Surrogate-model predictions

## zinc-blende GaP, Li substituting for Ga paired with a C atom at an interstitial site
ML-predicted HSE06 results
remark: shallow levels aren't counted
transition level above valence band (0/-1): 1.01 eV

## monoclinic ZrO2, substitutional Mn on the Zr sublattice paired with an O atom at an interstitial site
estimated HSE06 results
remark: shallow levels aren't counted
thermodynamic charge transition level (0/-1) from the valence band: 1.92 eV

## monoclinic HfO2, N_O-V_Hf pair
surrogate HSE06 results
remark: shallow levels aren't counted
ε(-3/-5) measured down from the conduction band edge: 2.43 eV

## α-Al2O3, Mo-on-Al substitution as a nearest neighbour of Y occupying one Al site
ML-HSE06 results
pair binding energy (Mo_Al(+1) + Y_Al(0) → Mo_Al–Y_Al(+1)): 0.17 eV

## zinc-blende BAs, S at a site normally held by As adjacent to Al on the B sublattice
ML-HSE06 results
remark: shallow levels aren't counted
CBM-referenced depth of ε(+1/-1): 0.14 eV

## anatase TiO2, As on Ti's site next to Re on Ti's site
estimated HSE06 results
complex binding energy, As_Ti(-1) + Re_Ti(0) → As_Ti–Re_Ti(-1): 0.15 eV

## 4H-SiC [P63mc], F substituting for C directly beside Hf occupying one C site
ML-estimated HSE06 results
binding energy of the +1 complex: 1.66 eV

## wurtzite AlN [P63mc], Cl_N-Mg_Al complex
surrogate HSE06 results
neutral complex dissociation energy: 5.16 eV

## diamond cubic Si, nitrogen substituting for silicon next to a copper interstitial
ML-predicted HSE06 results
binding energy evaluated at the valence band's top: 0.12 eV

## BeO, In on interstitial sites, q = +3, wurtzite
ML-r2SCAN results
migration barrier: 1.97 eV

## hexagonal La2O3 [P-3m1], As on La's site next to Si on La's site
ML-predicted HSE06 results
neutral complex dissociation energy: 1.14 eV

## orthorhombic Si2N2O, Mg on Si's site next to a vacancy of N
ML-predicted HSE06 results
remark: shallow levels aren't counted
-1/-2 thermodynamic level (from VBM): 5.17 eV

## GaN [P63mc], Zr interstitial in charge state +2, wurtzite
estimated HSE06 results
migration energy: 1.86 eV

## ZB GaAs, Mg on Ga's site next to Ta on Ga's site
ML-HSE06 results
pair binding energy at total charge -1: 0.07 eV

## zinc-blende InP, single Na atom replacing In directly beside Si occupying one In site
surrogate HSE06 results
remark: shallow levels aren't counted
0/-1 ionization level above the VBM: 0.21 eV

## MgO [Fm-3m], F interstitial beside a N_O substitution
estimated HSE06 results
remark: shallow levels aren't counted
thermodynamic charge transition level (0/-1) from the valence band: 2.4 eV

## zinc-blende ZnTe, Ru on interstitial sites carrying total charge +3
surrogate r2SCAN results
migration energy: 1.09 eV

## ZnSe [F-43m], Zr hopping via vacancies, zinc-blende, on Zn's site, paired with a vacancy of Zn, charge 0
ML-HSE06 results
long-range migration barrier: 1.63 eV

## quartz-type GeO2, Ba on Ge's site next to Ti on Ge's site
ML-HSE06 results
binding energy associated with Ba_Ge(+1) + Ti_Ge(0) → Ba_Ge–Ti_Ge(+1): 0.83 eV

## rutile SnO2 [P42/mnm], Ta on Sn's site next to Y on Sn's site
estimated HSE06 results
binding energy (positive if they attract) (Ta_Sn(+1) + Y_Sn(-1) → Ta_Sn–Y_Sn(0)): 0.74 eV

## Hf0.5Zr0.5O2 in hafnia's polar orthorhombic form, with Hf and Zr in alternate (001) planes, Al on the Zr sublattice paired with the Ti-on-Zr substitution at nearest-neighbour distance
ML-HSE06 results
remark: shallow levels aren't counted
thermodynamic -1/-2 level above the valence band: 4.01 eV

## LiTaO3 [R3c], Ga migration by the interstitial mechanism, rhombohedral, charge +3
ML-HSE06 results
hopping barrier for long-range diffusion: 1.95 eV

## rhombohedral LaAlO3 [R-3c], S_O substitution beside magnesium on the aluminum site
ML-estimated HSE06 results
pair binding energy at total charge +5: 1.64 eV

## C-type Y2O3, one F atom in an interstitial position adjacent to B at a site normally held by Y
ML-HSE06 results
E_B (neutral): 0.87 eV

## wurtzite ZnO, nearest-neighbor pair of an extra, interstitial H atom and a Ta atom occupying a Zn site
ML-HSE06 results
remark: shallow levels aren't counted
+4/+3 ionization level above the VBM: 1.47 eV

## β-Si3N4 [P63/m], Mg at a site normally held by Si as a nearest neighbour of Lu occupying one Si site
surrogate HSE06 results
remark: shallow levels aren't counted
transition level above valence band (-2/-3): 2.55 eV

## beta-Ga2O3 [C2/m], nearest-neighbour configuration of the Na_Ga substitutional defect and a single Mg atom replacing Ga
estimated HSE06 results
remark: shallow levels aren't counted
0/-1 level, VBM-referenced: 1.24 eV

## bulk 2H-MoS2, niobium atom occupying a molybdenum site next to a Si_Mo substitution
ML-predicted HSE06 results
remark: shallow levels aren't counted
-2/-3 ionization level above the VBM: 1.26 eV

## ZnS [F-43m], interstitially diffusing Sb in charge state 0, zinc-blende
surrogate HSE06 results
migration barrier: 0.65 eV

## α-quartz SiO2 [P3221], 1NN complex of the Si vacancy with the Na_i defect
surrogate HSE06 results
remark: shallow levels aren't counted
(-1/-2) level measured from the valence band maximum: 4.41 eV

## TiN, Bi(Ti) diffusing via V(Ti), rock-salt
ML-predicted r2SCAN results
migration barrier: 4.15 eV

## zinc-blende AlAs, H_i interstitial beside an In_Al substitution
estimated HSE06 results
neutral-state association energy: 0.07 eV